formula & space group & system & theory & remark & midgap formation energy [eV] \\
\hline
triclinic Ca$_2$ZrTiGe$_2$O$_{10}$ & P-1 & point defect $\mathrm{Sc_{Zr}}$, under the most favorable growth conditions for the defect & ML-r2SCAN with HSE06 band edges & further charges may be stable & 0.38 \\